# Surrogate-model predictions for possibly hypothetical materials (not first-principles results)

Q: What does ML-r²SCAN give for NaYRuO4 [C2/c] (remark: without LO-TO splitting)?
A: The highest optical phonon frequency at Γ is 674 cm⁻¹.

Q: What does ML-r²SCAN give for Al₂H₁₂C₉N₂F₁₂ [P2/c]?
A: The high-frequency dielectric constant is 2.18.

Q: What does ML-r2SCAN+rVV10 give for a-Sb₄₇Se₃₁Ti₂₂ (remark: a learned potential made the glass)?
A: The gravimetric density is 5.47 g cm⁻³.

Q: What does ML-r²SCAN give for c-BN(110) with a VIr₃ overlayer?
A: The interfacial energy γ is 4.14 J m-2.

Q: What does ML-r²SCAN give for Rb2CdV2O6Cl2 [Cm]?
A: The elastic shear modulus is 13.9 GPa.

Q: What does ML-HSE06 + SOC give for the In₀.₅₆₂₅Al₀.₄₃₇₅As–In₀.₄₃₇₅Al₀.₅₆₂₅Sb heterointerface grown on AlSb(110) (remark: this method failed a lab check)?
A: The band offset CBM(second layer) − CBM(first layer) is 1.02 eV.

Task: estimate the ML-r²SCAN result for the crystalline Mo₃WN₄–amorphous HfSiO₄ interface (remark: a learned potential made the glass).
Answer: unrelaxed work of separation 1.30 J m-2

Task: estimate the ML-r2SCAN+rVV10 result for the (11-2) surface of C30H40S2 [P-1].
Answer: E_surf 0.10 J m-2

Q: What does ML-r²SCAN give for TaCr₃(2 1 0) surface [Fm3̄m]?
A: The WF is 4.02 eV.

Task: estimate the ML-r²SCAN result for the (001) surface of Sr4Bi2Te [I-42d].
Answer: E_surf 0.56 J m-2

Task: estimate the ML-r2SCAN+rVV10 with HSE06 band edges result for an orthorhombic Sr₂Ta₂O₇(010)/trigonal Si₃N₄(101̄0) heterostructure.
Answer: band offset VBM(film) − VBM(substrate) -2.32 eV

Q: What does ML-r²SCAN give for In₃CN(1 0 0) surface [Cmcm]?
A: The WF is 4.08 eV.

Task: estimate the ML-HSE result for C on the As site in ordered GaSb₀.₂₅As₀.₇₅ [P4̄3m] (remark: further charges may be stable).
Answer: E(0/-) - E_VBM 0.05 eV

Task: estimate the ML-r2SCAN+rVV10 result for C₄H₅CdN₃O₆ [P2₁/c].
Answer: elastic shear modulus 11.5 GPa

Task: estimate the ML-r2SCAN+rVV10 result for the Te_Se + Se_Te antisite pair in ordered GeTe₀.₅Se₀.₅ [P3] (charge: 0).
Answer: formation energy of a pair of neighbouring anti-site defects -0.04 eV

Task: estimate the ML-r2SCAN+rVV10 result for a-Se₄₉Pb₃₆As₁₅ (remark: a learned potential made the glass).
Answer: energy of formation ΔEf -0.31 eV/atom